Machine-learning estimates, not calculations

Se on O's site next to a vacancy of Al in α-Al2O3 [R-3c] was studied in ML-estimated HSE06, where its pair binding energy for a Fermi level at the valence band's top equals 5.01 eV. The Be_Hf-Cu_i complex in monoclinic HfO2 [P21/c] was studied in ML-predicted HSE06, where its binding energy (positive if they attract) (Be_Hf(-2) + Cu_i(+1) → Be_Hf–Cu_i(-1)) equals 1.85 eV. Within estimated HSE06, the Be_Ga-Nb_Ga pair in alpha-GaN is found to have a Fermi-level-dependent binding energy at the valence band's top of 0.71 eV.